## (100) BaAu3GaS4 surface [P2_1/c], from the bulk band edges
ML-HSE06 hybrid DFT results
ionisation energy: 5.25 eV

## (100) SbOCl3 surface [P-1], from the bulk band edges
ML-r²SCAN+rVV10 results
ionisation energy: 8.33 eV